# Estimates from a network trained on simulations (not calculations)

| Crystal | Theory | Interface energy [J/m²] |
|---|---|---|
| HfNi2Si2 on AlGaN2(0001) | ML-DFT (r2SCAN) | 0.37 |
| ZrOs on Ga2AsSb(001) | ML-DFT (r2SCAN) | 0.55 |
| CoSi₂/ZnO(000-1) Schottky contact | ML-DFT (r2SCAN) | -1.30 |
| Nb5Si3 on BeTe(110) | ML-DFT (r2SCAN) | 1.42 |
| HfN/AlGaSb₂(110) Schottky contact | ML-DFT (r2SCAN) | 1.18 |
| TiCu on Ge(111) | ML-DFT (r2SCAN) | -0.36 |
| ScAg/4H-SiC(000-1) Schottky contact | ML-DFT (r2SCAN) | 1.16 |
| C₄₉-TiSi₂/AlN(000-1) Schottky contact | ML-DFT (r2SCAN) | 2.11 |
| LaC₂/BP(001) Schottky contact | ML-DFT (r2SCAN) | 0.11 |
| Er/ZnO(0001) Schottky contact | ML-DFT (r2SCAN) | -7.10 |
| TiGe₂/AlP(110) Schottky contact | ML-DFT (r2SCAN) | 1.06 |
| Ti₅Te₄/InGaAs₂(001) Schottky contact | ML-DFT (r2SCAN) | 0.15 |
| Y₅Sn₃/CdSe(10-10) Schottky contact | ML-DFT (r2SCAN) | -1.59 |
| Hf2Ga on AlGaAs2(110) | ML-DFT (r2SCAN) | 0.49 |
| ScNi on AlGaN2(10-10) | ML-DFT (r2SCAN) | -0.83 |
| TaC/InGaP₂(110) Schottky contact | ML-DFT (r2SCAN) | 1.01 |
| PdSn/AlGaN₂(0001) Schottky contact | ML-DFT (r2SCAN) | 1.70 |
| NiSi₂/ZnO(0001) Schottky contact | ML-DFT (r2SCAN) | -1.59 |
| Pd₂B/Ge(111) Schottky contact | ML-DFT (r2SCAN) | 0.19 |
| Mo₂B/ZnS(001) Schottky contact | ML-DFT (r2SCAN) | 1.60 |
| Sc₃RuC₄/3C-SiC(110) Schottky contact | ML-DFT (r2SCAN) | 1.78 |
| PdGe/AlN(000-1) Schottky contact | ML-DFT (r2SCAN) | 2.03 |
| PdGa₅/3C-SiC(100) Schottky contact | ML-DFT (r2SCAN) | 1.26 |
| Hf₄CuSi₄/CdSe(0001) Schottky contact | ML-DFT (r2SCAN) | -0.03 |
| Ti₂AlN/InGaAs₂(110) Schottky contact | ML-DFT (r2SCAN) | -0.42 |
| CrSi on Si(110), with segregated F | ML-DFT (r2SCAN) | 0.43 |
| TaN/AlAs(001) Schottky contact | ML-DFT (r2SCAN) | -0.81 |
| YTe/ZnS(001) Schottky contact | ML-DFT (r2SCAN) | -1.02 |
| CoSi/GaP(100) Schottky contact | ML-DFT (r2SCAN) | 1.81 |
| ZrB₂/GaN(0001) Schottky contact | ML-DFT (r2SCAN) | 0.37 |
| ReSi/CdZnTe₂(001) Schottky contact | ML-DFT (r2SCAN) | 1.66 |
| PdSn/c-BN(001) Schottky contact | ML-DFT (r2SCAN) | 5.04 |